Please note that all values here are machine-learned estimates of the indicated method's results, not actual calculations or measurements. Some random noise has been added.

If ML-predicted HSE06 is used for one P atom in place of a host O atom and S at a site normally held by O in adjacent positions in the SnO lattice, the resulting pairing energy (isolated neutral defects minus neutral pair, positive if bound) is 0.2 eV.
With the ML-predicted HSE06 functional, the defect-pair binding energy for one Y atom in place of a host Ca atom as a nearest neighbour of Pd on the Ca sublattice in CaF2 (remark: all defects neutral) works out to 1.73 eV.
For Sr occupying one Si site directly beside an interstitial Hf atom in ZrSiO4 (I41/amd), the binding energy (drop in energy from two distant neutral defects to one neutral pair) expected from ML-predicted HSE06 is 9.5 eV.
The ML-predicted HSE06 functional places the pair binding strength (energy by which the neutral pair lies below its separate neutral constituents) for Li substituting for Zr immediately neighbouring a single Hf vacancy in Hf0.5Zr0.5O2 in hafnia's polar orthorhombic form, with Hf and Zr in alternate (001) planes at 1.0 eV.
Checked the ML-predicted HSE06 pair stabilization energy (energy saved by combining two neutral defects into a neutral complex) for a single Ca atom replacing La paired with the S_i defect at nearest-neighbour distance in LaAlO3 (R-3c) and got about 1.2 eV.
